Q: What does ML-DFT-HSE06 give for a Th vacancy in Na2ThP2 in P-3m1 (remark: further charges may be stable)?
A: The transition level ε(0/+1) measured from the VBM is 0.85 eV.